A fitted model's guesses for known or invented materials (not simulated directly):

[ML-r²SCAN+rVV10] Sr5CaSe6 (space group No. 12): effective mass of electrons = 0.39 mₑ
[ML-r²SCAN+U+rVV10] SiVO4(OH) (space group No. 9): elastic shear modulus = 39.5 GPa
[ML-r²SCAN+rVV10] C12H13N2O8V (space group P-1), (100) surface, from the bulk band edges: E_vac − E_VBM = 6.29 eV
[ML-r²SCAN+rVV10] Cd2GeSe4 (space group No. 82): bulk modulus B = 37.8 GPa